Surrogate-model predictions

formula & space group & case & method & remark & result \\
\hline
Y2O3 & - & interstitially diffusing Pd in the +3 charge state, bixbyite & estimated r2SCAN & - & energy barrier for diffusion (excluding formation) 1.75 eV \\
monoclinic HfO2 & - & rhenium at a hafnium site paired with an extra, interstitial nitrogen atom & ML-HSE06 & shallow levels aren't counted & energy of the -1/-2 transition above the valence band top 3.63 eV \\
tetragonal SrTiO3 & - & complex of a C_Ti substitution and La in place of one Sr atom & ML-estimated HSE06 & shallow levels aren't counted & ε(+2/+1) measured down from the conduction band edge 2.92 eV \\
monoclinic ZrO2 & - & I on O's site next to interstitial K & ML-HSE06 & shallow levels aren't counted & location of ε(0/-2) above the valence band edge 5.2 eV \\
silicon & - & F on the Si sublattice immediately neighbouring one Cr atom in an interstitial position & ML-predicted HSE06 & - & energy released by the reaction F_Si(0) + Cr_i(+1) → F_Si–Cr_i(+1) 1.57 eV \\
quartz-type GeO2 & - & Ti on Ge's site next to a vacancy of Ge & ML-estimated HSE06 & - & binding energy for all-neutral constituents 1.07 eV \\
wurtzite ZnO & - & interstitial Zn with a single C atom replacing Zn as its nearest neighbour & estimated HSE06 & shallow levels aren't counted & +4/+2 thermodynamic level (from VBM) 0.88 eV \\
hexagonal GaN & - & complex of a single N vacancy and the Mg_Ga substitutional defect at nearest-neighbour separation & ML-estimated HSE06 & - & binding energy associated with Mg_Ga(-1) + v_N(+3) → Mg_Ga–v_N(+2) 1.63 eV \\
rutile SnO2 & - & Si_Sn-V_Sn complex & surrogate HSE06 & - & binding energy at E_F = the valence band's top 1.55 eV \\
bulk 2H-MoS2 & - & nearest-neighbor pair of a vacant Mo site and N on the S site & estimated HSE06 & shallow levels aren't counted & -1/-2 thermodynamic level (from VBM) 0.9 eV \\
4H-SiC & - & complex of Se replacing a Si atom and Zr replacing a C atom & ML-estimated HSE06 & shallow levels aren't counted & distance of the +4/+3 level below the conduction band 2.96 eV \\
tetragonal SnO & - & substitutional As on the Sn site in the first coordination shell of substitutional Al on the Sn site & ML-predicted HSE06 & - & complex binding energy with E_F at the valence band's top 0 eV \\
AlAs & F-43m & cadmium migration by the vacancy mechanism, zinc-blende, on Al's site, paired with a vacancy of Al, charge -4 & surrogate r2SCAN & - & long-range migration barrier 1.86 eV \\
θ-Al2O3 & C2/m & Ta on Al's site next to interstitial Cl & ML-estimated HSE06 & shallow levels aren't counted & ε(+2/+1) above the valence band maximum 2.67 eV \\
α-quartz SiO2 & - & Na at a Si site paired with a Zr_Si substitution & ML-HSE06 & shallow levels aren't counted & -1/-2 charge-state transition energy above the VBM 3.97 eV \\
rhombohedral LaAlO3 & - & vacancy of Al next to interstitial Cu & ML-estimated HSE06 & - & defect-pair binding energy for v_Al(0) + Cu_i(+2) → v_Al–Cu_i(+2) 2.26 eV \\
h-BN & P63/mmc & Be_B-Cl_i complex & estimated HSE06 & - & charge-neutral pair binding energy 4.97 eV \\
diamond & - & nearest-neighbor pair of O in place of one C atom and N substituting for C & ML-HSE06 & - & binding energy of the complex formed via N_C(0) + O_C(0) → N_C–O_C(0) 3.74 eV \\
hafnon (HfSiO4) & - & In_Hf-Mg_Hf pair & ML-HSE06 & shallow levels aren't counted & (-2/-3) level measured from the valence band maximum 1.53 eV \\
β-Ga2O3 & - & As replacing a Ga atom paired with substitutional N on the O sublattice & estimated HSE06 & - & pair binding energy (As_Ga(0) + N_O(-1) → As_Ga–N_O(-1)) 0.3 eV \\
beta-Si3N4 & P63/m & Cr_i-Li_i pair & ML-HSE06 & shallow levels aren't counted & 0/-1 level, VBM-referenced 4.5 eV \\
rhombohedral LiTaO3 & - & Au atom at an interstitial site in charge state +1 & ML-r2SCAN & - & migration energy 1.31 eV \\
HfZrO4 & Pc & Ga_Hf-Ti_Zr complex, an ordered alloy & ML-estimated HSE06 & shallow levels aren't counted & +1/0 level, VBM-referenced 0.65 eV \\
CuAu-I ordered InGaAs2 & P-4m2 & Sn atom occupying an In site next to interstitial O, an ordered alloy & ML-predicted HSE06 & - & binding energy (positive if they attract) (Sn_In(+1) + O_i(0) → Sn_In–O_i(+1)) 0.07 eV \\